A fitted model's guesses for materials that may not exist:

[ML-r²SCAN+D3] amorphous Ga18Sb13Si11Se58 (remark: a learned potential made the glass): predicted band gap excluding tail states = 1.86 eV